Estimates from a network trained on simulations (not first-principles results):

| Compound | Space group | Functional | Result |
|---|---|---|---|
| tetragonal Zn$_{2}$BAsN$_{4}$ | I$\bar{4}$, No. 82 | ML-r2SCAN, quasi-harmonic to first order | average linear CTE at 300 K (r2SCAN) 4.5 ppm/K |
| SbFe3Pt2 | P6/mmm | ML-r2SCAN meta-GGA | shear modulus 47.6 GPa |
| Ca3BePtO6 | R-3c | ML-r2SCAN meta-GGA | ε(0) 13.8 |
| orthorhombic PtGeSb | Pbca, No. 61 | ML-HSE06 hybrid DFT | estimated electronic band gap 0.19 eV |